Estimated by a model fitted to DFT

| Crystal | Theory | Remark | Interface separation energy [J/m²] |
|---|---|---|---|
| P6/mmm TiB2(10-11) on I4/mmm Bi2O2Se(101) | ML-predicted r2SCAN+rVV10 | this method failed a lab check: work of separation | 0.82 |
| Fe₂B(101) grown on TiSi₂(010) (Fddd) | ML-predicted r2SCAN+rVV10 | - | 3.35 |